Rough figures, taken from calculations and perturbed at random.

The table lists the approximate HSE06 Em along [0 0 1] for S migration by the interstitial mechanism in HfO2 (Pca21, polar orthorhombic, charge +2) as about 1.52 eV.
Approximate r2SCAN Em along [1 0 0] for W_i migration in polar orthorhombic hafnium oxide (q=+2): about 3.0 eV.
If you need the energy barrier for three-dimensional migration for Sn migration by the interstitial mechanism in GaAs (F-43m, zinc-blende, charge +2), approximate r2SCAN gives 0.95 eV.
The approximate r2SCAN number for the migration energy in the (0 0 1) plane of Cu migration by the interstitial mechanism in BeO (P63mc, wurtzite, charge +1) is about 0.52 eV.
The table lists the approximate HSE06 Em along [0 1 0] for Br_i migration in β-gallium oxide (q=+1) as about 0.6 eV.
The value we adopt for the approximate r2SCAN Em along [0 0 1] of V_Zr-mediated In_Zr diffusion in monoclinic zirconia (q=-5) (remark: The guest and the vacancy have formal charges of one sign, so they may repel, and be kept together only by the definition) is about 1.74 eV.
The approximate r2SCAN data give the Em along [0 0 1] for He_i migration in wurtzite aluminum nitride (q=0) as about 2.0 eV.
For V_Zn-mediated Li_Zn diffusion in zinc-blende ZnSe (q=-3) (remark: The guest and the vacancy have formal charges of one sign, so they may repel, and be kept together only by the definition), approximate r2SCAN gives the energy barrier for three-dimensional migration as about 0.83 eV.
In the approximate r2SCAN description of V_N-mediated O_N diffusion in β-silicon nitride (q=+2) (remark: At the highest saddle the closed shell isn't the lowest electronic state), the Em along [0 0 1] is 4.8 eV.
Modelling Ta migration by the interstitial mechanism in BAs (F-43m, zinc-blende, charge 0, unpaired electrons: 1) with approximate HSE06, one finds that the energy barrier for three-dimensional migration is 3.48 eV.
Result for Cl migration by the interstitial mechanism in CaF2 (Fm-3m, fluorite-type, charge +1), approximate r2SCAN level, energy barrier for three-dimensional migration: 1.17 eV.
